# A fitted model's guesses for known or invented materials (not simulated directly)

## crystalline Hf$_{3}$Au/a-Al$_{2}$O$_{3}$ gate stack, interfacial oxygen 4.5 nm⁻²
ML-r²SCAN results
remark: a learned potential made the glass
W$_{sep}$ (unrelaxed): 3.15 J/m2